Estimates, from a fitted model

Columns: ML-estimated Young's modulus [GPa]; ML-estimated volume per atom [Å³]; ML-estimated ΔH_f [eV per atom]
GdPtGa = 100, 19.65, -1.06
MgB1.98Si0.02 = 280, 9.67, -0.24
Fe0.39Co0.61 (Im-3m, no. 229) = 210, 11.63, -0.10
Ti2P3C4Cl = 56, 16.68, -0.30
Pr0.92Y0.08 = 39, 34.4, -0.07
Ti3Si2Ge = 240, 15.24, -0.75
BaSc2C2 = 90, 20.0, -0.46
La0.743Fe1.73Co2.27Sb12 = 140, 22.5, -0.22
LaNi4O12 = 130, 11.28, -1.13
HfZr4Ge4N = 230, 17.13, -1.09
Ti0.1V0.9C = 460, 9.40, -0.56
Hf3Si0.5Ge0.5C2 = 300, 14.35, -0.98
Nb3Sn2C2N3 = 190, 13.32, -0.64
NaEu2Ge3 = 58, 25.9, -0.64
Rb2CN2 = 28, 20.8, -0.51
LiNO2 = 38, 11.09, -1.00
FeI3 = 20, 35.6, -0.30
Ta0.97Ti2.03Al0.81C2 = 330, 12.59, -0.82
SbH9Ge3 = 16, 15.22, 0.13
KGaCr2O8 (C2/m, no. 12) = 52, 14.77, -1.89
TaFe0.08Co1.92 = 280, 12.87, -0.22
HfTaTiNbVRh5 = 210, 15.40, -0.60
SCoTe = 130, 17.57, -0.39
AlFe3N = 330, 10.35, -0.39
Ti0.13V0.87C = 470, 9.40, -0.58
Ta2MnC = 300, 13.16, -0.43
Al13Pd = 110, 16.77, -0.18
CsLiNa2SO5 = 51, 14.32, -2.11
Ca3Ru(NAs)3 = 100, 17.97, -0.73
Na2TeSi2 = 37, 26.2, -0.45
Ce3Ta4Nb3Cr6O31 = 230, 11.60, -2.99
CeAlSi0.3As0.7 = 110, 23.0, -0.98